Within ML-r2SCAN, TcCu in P-6m2 is found to have a net magnetic moment μ of 0.000 Bohr magnetons per atom.
orthorhombic Mn2InC3 in Cmcm was studied in ML-r2SCAN, where its net magnetic moment μ equals 0.000 Bohr magnetons per atom.
Within ML-r2SCAN, hexagonal Ru2Hf in P6/mmm is found to have a net magnetic moment μ of 0.000 Bohr magnetons per atom.
Within ML-r2SCAN, orthorhombic ZrSr3Se5 in Pnma is found to have a net magnetic moment μ of 0.000 Bohr magnetons per atom.
rhombohedral Y5Sr6GeSe10 in R-3m was studied in ML-r2SCAN, where its net magnetic moment μ equals 0.000 Bohr magnetons per atom.
Within ML-r2SCAN, InAl5 in P4/mmm is found to have a net magnetic moment μ of 0.000 Bohr magnetons per atom.
orthorhombic Mn2CoSr in Cmcm was studied in ML-r2SCAN, where its net magnetic moment μ equals 0.001 Bohr magnetons per atom.
tetragonal AgIr2Mg3 in P4/mmm was studied in ML-r2SCAN, where its net magnetic moment μ equals 0.000 Bohr magnetons per atom.
Within ML-HSE06, Cs8Ga7SbO16 in R-3m is found to have a net magnetic moment μ of 0.000 Bohr magnetons per atom.
Al3Ti4O12 in Im-3 was studied in ML-r2SCAN, where its net magnetic moment μ equals 0.030 Bohr magnetons per atom.
Within ML-r2SCAN, tetragonal CuRh6V in P4/mmm is found to have a net magnetic moment μ of 0.001 Bohr magnetons per atom.
orthorhombic AlHgSbTe in Pmn21 was studied in ML-r2SCAN+rVV10, where its net magnetic moment μ equals 0.000 Bohr magnetons per atom.